Surrogate-model predictions

According to estimated r2SCAN+rVV10, L12 HfIr3 (111) with a hexagonal LaCu2 (0001) overlayer has a work of separation of 3.53 J/m².

At the estimated r2SCAN+rVV10 level, Fm-3m HfC(100) on Pnma PbBr2(100) (remark: this method failed a lab check: work of separation) shows a work of separation of 0.6 J/m².

According to estimated r2SCAN+rVV10, tetragonal PbTiO3 (210) with a tetragonal FePt (001) overlayer (remark: this method failed a lab check: work of separation) has a work of separation of 2.19 J/m².

According to estimated r2SCAN+rVV10, the ScN (001)–NiAl (110) interface (remark: this method failed its lab check) has a work of separation of 1.23 J/m².

According to estimated r2SCAN+rVV10, orthorhombic Si2CN4 (100) with a C15 MgCu2 (110) overlayer (remark: this method failed a lab check: work of separation) has a work of separation of 1.56 J/m².

At the estimated r2SCAN+rVV10 level, α-GaGeTe (0001) with a D03 LaMg3 (111) overlayer (remark: this method failed a lab check: work of separation) shows a work of separation of 0.9 J/m².

At the estimated r2SCAN+rVV10 level, P63/mmc Pt2B(10-10) on R-3m RbErO2(0001) (remark: this method failed a lab check: work of separation) shows a work of separation of 0.56 J/m².

At the estimated r2SCAN+rVV10 level, rhombohedral Al2O3 (0001) with a cubic HfW2 (111) overlayer (remark: this method failed a lab check: work of separation) shows a work of separation of 2.57 J/m².

According to estimated r2SCAN+rVV10, R-3m Y2C(0001) on R-3m Sb(0001) has a work of separation of 1.72 J/m².

At the estimated r2SCAN+rVV10 level, orthorhombic RuB2 (001) with a tetragonal TiSb2 (112) overlayer shows a work of separation of 2.96 J/m².

At the estimated r2SCAN+rVV10 level, Pm-3m NbIr3(110) on P-43m Cu3NbSe4(110) (remark: this method failed a lab check: work of separation) shows a work of separation of 2.3 J/m².

According to estimated r2SCAN+rVV10, Pbam Ru5Si3(010) on R-3m KHoS2(0001) (remark: this method failed a lab check: work of separation) has a work of separation of 0.45 J/m².

At the estimated r2SCAN+rVV10 level, Ruddlesden-Popper Ba2ZrS4 (001) with a tetragonal MoO2 (001) overlayer (remark: this method failed a lab check: work of separation) shows a work of separation of 1.4 J/m².

According to estimated r2SCAN+rVV10, P63/mmc Ti2InN(0001) on I-42d CuGaTe2(103) (remark: this method failed a lab check: work of separation) has a work of separation of 2.76 J/m².

At the estimated r2SCAN+rVV10 level, trigonal Er2O2Se (01-11) with a fcc Cu (110) overlayer (remark: this method failed a lab check: work of separation) shows a work of separation of 1.27 J/m².

According to estimated r2SCAN+rVV10, tetragonal AlInP2 (100) [zincblende (110)] with a fcc Au (111) overlayer (remark: this method failed a lab check: work of separation) has a work of separation of 1.44 J/m².

According to estimated r2SCAN+rVV10, α-Pt2Si (101) with a hexagonal Ti (10-11) overlayer has a work of separation of 4.2 J/m².

At the estimated r2SCAN+rVV10 level, hexagonal ZrB2 (11-20) with a hexagonal Co (10-10) overlayer shows a work of separation of 3.71 J/m².

According to estimated r2SCAN+rVV10, rhombohedral Y2C (0001) with a cubic LaMg2 (110) overlayer has a work of separation of 1.65 J/m².

At the estimated r2SCAN+rVV10 level, Fm-3m PtSn2(111) on Cmc21 Ca3Ti2O7(100) (remark: this method failed a lab check: work of separation) shows a work of separation of 0.83 J/m².

According to estimated r2SCAN+rVV10, P63/mmc NiSb(10-10) on P4/mbm YB4(110) has a work of separation of 2.34 J/m².

According to estimated r2SCAN+rVV10, tetragonal NiSi3P4 (100) with an orthorhombic K2S3 (010) overlayer has a work of separation of 0.97 J/m².

According to estimated r2SCAN+rVV10, Pm-3m PbTiO3(110) on F-43m AlP(110) has a work of separation of 2.07 J/m².

According to estimated r2SCAN+rVV10, cubic CsF (100) with a cubic ZnS (110) overlayer has a work of separation of 0.23 J/m².